Output of a DFT surrogate for real and hypothetical materials (not calculations).

Compound & Symmetry & Method & Average electron effective mass [m₀] \\
\hline
HgV2O6 & P-31m & ML-r2SCAN, without spin-orbit coupling, over all directions & 1.36 \\
NaBiSe₂ & P4₁2₁2 & ML-r2SCAN+rVV10 & 0.248 \\
MgZn2F6 & P42/nmc & ML-r2SCAN+rVV10 & 0.49 \\
KTl(OH)2 & I4/m & ML-r2SCAN+rVV10 & 0.50 \\
C₁₂H₁₅I₃ & P1̄ & ML-r2SCAN+rVV10 & 2.38 \\
AgMoF5 & C2/m & ML-r2SCAN+U & 10.3 \\
AgCrPbSe₃ & Cmcm & ML-r²SCAN & 1.26 \\
KBiCu₂Cl₆ & R3̄ & ML-r2SCAN+rVV10 & 0.88 \\
Cs₃K₃CaCl₈ & R3̄m & ML-r2SCAN+rVV10 & 0.49 \\
CsRbCaBr₄ & Pc & ML-r2SCAN+rVV10 & 0.40 \\
K2ZrNb2Se3S & P1 & ML-r²SCAN & 0.88 \\
K₃BiF₈ & C2/c & ML-r²SCAN & 1.65 \\
BaAc₃Hg₂B₃S₁₂ & Pm & ML-r²SCAN & 0.87 \\
K₃Rb₅BH₁₁ & P1̄ & ML-r2SCAN+rVV10 & 0.72 \\
Fe₃CuF₁₁ & Imm2 & ML-r²SCAN & 13.3 \\
Cs₂PbGe & I4₁/a & ML-r²SCAN & 0.75 \\
Cd3Co7CuAs4O21 & P21 & ML-r2SCAN+U & 0.51 \\
CuSc₃O₆ & Imma & ML-r²SCAN & 2.48 \\
Ta₃AlGeP₇O₂₈ & R3 & ML-r²SCAN & 5.9 \\
BaAl₂C₂ & I4/mcm & ML-r²SCAN & 0.37 \\
LiNb2VO8 & C2/c & ML-r²SCAN & 3.9 \\
K2CoF4 & Imm2 & ML-r2SCAN+U & 17.8 \\
Ba₄SbPO & I4mm & ML-r2SCAN+rVV10 & 0.31 \\
Al₄₈SnGe₁₁O₉₆ & C2/m & ML-r²SCAN & 0.48 \\
Ni₆H₁₆Br₂N₁₂O & R3̄c & ML-r2SCAN+rVV10 & 6.6 \\
AlOCl & Pmmn & ML-r2SCAN+rVV10 & 0.44 \\
Cs9Ca5MnW6Cl39 & C2 & ML-r2SCAN+U+rVV10 & 13.5 \\
CsMnBi & P4/nmm & ML-r2SCAN+rVV10 & 0.37 \\
Th₃Pt₄Sb₄ & Pmc2₁ & ML-r²SCAN & 0.45 \\
YBiSc₂S₆ & P1̄ & ML-r²SCAN & 1.01 \\
C₁₅F₁₄O₃ & Pc & ML-r2SCAN+rVV10 & 5.5 \\
Rb₂CdSnSO & P1 & ML-r2SCAN+rVV10 & 0.56 \\